Estimated by a model fitted to DFT

{"compound": "MgO", "space_group": "Fm-3m", "system": "Ge_Mg-Zr_Mg complex", "method": "ML-estimated HSE06", "binding energy of the pair in charge state 0 [eV]": 1}
{"compound": "monoclinic HfO2", "system": "first-neighbour pair formed by one Fe atom in place of a host Hf atom and C on the O sublattice", "method": "ML-estimated HSE06", "stabilization energy of the pair in C_O(+1) + Fe_Hf(-1) → C_O–Fe_Hf(0) [eV]": 2.11}
{"compound": "bixbyite In2O3", "space_group": "Ia-3", "system": "C on O's site next to Ca on In's site", "method": "estimated HSE06", "binding energy (positive if they attract) (between neutral defects) [eV]": 3.17}
{"compound": "HfZrO4", "space_group": "Pc", "system": "scandium replacing a hafnium atom next to selenium substituting for oxygen, an ordered alloy", "method": "surrogate HSE06", "reaction energy gain for Sc_Hf(+1) + Se_O(+6) → Sc_Hf–Se_O(+7) [eV]": 2.02}
{"compound": "monoclinic ZrO2", "space_group": "P21/c", "system": "substitutional Re on the Zr sublattice next to a H_i interstitial", "method": "ML-estimated HSE06", "binding energy of the +1 complex [eV]": 0.19}
{"compound": "beta-Ga2O3", "space_group": "C2/m", "system": "single Co interstitial paired with Mg on the Ga sublattice at nearest-neighbour distance", "method": "ML-estimated HSE06", "binding energy (positive if they attract) (Mg_Ga(-1) + Co_i(+2) → Mg_Ga–Co_i(+1)) [eV]": 1.11}
{"compound": "rhombohedral perovskite LaAlO3", "system": "nearest-neighbor pair of a Na_Al substitution and substitutional Hf on the Al sublattice", "method": "surrogate HSE06", "reaction energy gain for Hf_Al(+1) + Na_Al(0) → Hf_Al–Na_Al(+1) [eV]": 0.22}
{"compound": "c-BN", "system": "Cd on B's site next to La on B's site", "method": "ML-estimated HSE06", "binding energy of the -1 complex [eV]": 0.07}
{"compound": "wurtzite ZnO", "space_group": "P63mc", "system": "Ga on the Zn site paired with a Ta_Zn substitution", "method": "surrogate HSE06", "neutral binding energy [eV]": -0.48}
{"compound": "α-Al2O3", "space_group": "R-3c", "system": "P_Al-Zn_Al complex", "method": "ML-estimated HSE06", "binding energy (positive if they attract) (P_Al(-4) + Zn_Al(-1) → P_Al–Zn_Al(-5)) [eV]": -1}
{"compound": "diamond cubic Si", "space_group": "Fd-3m", "system": "interstitial Mn atom directly beside an interstitial F atom", "method": "surrogate HSE06", "pair binding energy at total charge +2 [eV]": 0.39}
{"compound": "wurtzite GaN", "space_group": "P63mc", "system": "Li occupying one Ga site and Hf on the Ga sublattice on neighbouring sites", "method": "ML-estimated HSE06", "equilibrium binding energy at the conduction band's bottom [eV]": 1.19}
{"compound": "wurtzite AlN", "system": "Be on Al's site next to La on Al's site", "method": "estimated HSE06", "pair binding energy (Be_Al(-1) + La_Al(0) → Be_Al–La_Al(-1)) [eV]": 0.33}
{"compound": "CuAu-I ordered InGaAs2", "space_group": "P-4m2", "system": "substitutional Sn on the Ga sublattice beside Hf replacing an In atom, an ordered alloy", "method": "surrogate HSE06", "defect-pair binding energy for Hf_In(+1) + Sn_Ga(+1) → Hf_In–Sn_Ga(+2) [eV]": -0.25}
{"compound": "InGaZnO4", "space_group": "P2/m", "system": "Fe at a site normally held by In in the first coordination shell of substitutional Zn on the Ga site, an ordered alloy", "method": "estimated HSE06", "pair binding energy at total charge +1 [eV]": 0.3}
{"compound": "wurtzite BeO", "system": "Na atom at an interstitial site beside a Se atom occupying an O site", "method": "surrogate HSE06", "binding energy for all-neutral constituents [eV]": 0.78}